Task: estimate the ML-r²SCAN result for Si–B–O–N glass (27.2 at.% Si, 11.1 at.% B, 43.2 at.% O and 18.5 at.% N) (remark: a learned potential made the glass).
Answer: low-frequency dielectric constant 4.65

Q: What does ML-r2SCAN+rVV10 give for BaNa$_{4}$Ca$_{3}$Be$_{3}$Zn$_{9}$As$_{12}$ (P4/nmm, tetragonal)?
A: The electron effective mass is 0.29 m0.

Task: estimate the ML-r2SCAN+rVV10 result for amorphous Ge48Te27S25 (remark: a learned potential made the glass).
Answer: elastic modulus 30.6 GPa

Q: What does ML-r²SCAN give for SiTeS glass (atomic ratio Si:Te:S = 14:48:38) (remark: a learned potential made the glass)?
A: The low-frequency dielectric constant is 17.0.

Task: estimate the ML-r²SCAN result for Sc$_{6}$As$_{4}$O$_{15}$ (P-1, triclinic).
Answer: formation energy -2.83 eV per atom

Task: estimate the ML model of the study of adsorption in HSE06 (starting from r2SCAN's structures) result for AlIn$_{3}$SiGe$_{3}$O$_{14}$ (1 3 1) (C2, monoclinic).
Answer: energy of hydrogen adsorption with the Heyd–Scuseria–Ernzerhof (HSE06) functional -0.84 eV

Task: estimate the ML-r2SCAN+rVV10 result for Sc$_{4}$NbV$_{3}$Ir$_{8}$Sb$_{8}$ (P2$_{1}$/c, monoclinic).
Answer: direction-averaged coefficient of linear thermal expansion (CLTE) at 300 K 7.2 ppm/°C

Q: What does ML-r²SCAN give for SnC$_{7}$ (P-43m, cubic)?
A: The shear modulus μ is 90 GPa.

Q: What does ML-r²SCAN give for a Hf$_{2}$Ga$_{3}$/ZnS(001) Schottky contact?
A: The interfacial energy σ is 0.32 J/m2.

Q: What does ML-r2SCAN+D3 give for GeAsTeSeS glass (atomic ratio Ge:As:Te:Se:S = 6:32:16:40:6) (remark: a learned potential made the glass)?
A: The formation energy is -0.02 eV per atom.

Q: What does ML-r2SCAN with HSE06 band edges give for a V$_{2}$C/c-BN(001) Schottky contact (remark: this method failed a lab check)?
A: The n-type barrier height is 3.04 eV.

Q: What does ML-r²SCAN give for TaNiPC glass (atomic ratio Ta:Ni:P:C = 66:16:13:5) (remark: a learned potential made the glass)?
A: The dens. is 14.26 g/cm3.

Task: estimate the ML-r²SCAN result for AuPd$_{2}$La (2 0 1) (Pnma, orthorhombic).
Answer: surface energy 1.06 J/m2

Task: estimate the ML-r²SCAN result for Mn in dilute solid solution in La (lanthanum) (P6$_{3}$/mmc, hexagonal).
Answer: heat of solution with respect to the pure elemental solute 0.63 eV

Q: What does ML-r2SCAN+rVV10 give for TlPuCl$_{4}$ (C2/m, monoclinic)?
A: The electron effective mass is 14.4 m0.

Q: What does ML-r2SCAN+rVV10 with HSE06 band edges give for monolayer PtS2 on AuAl2(111) (remark: this method failed a lab check)?
A: The n-type barrier height is 1.02 eV.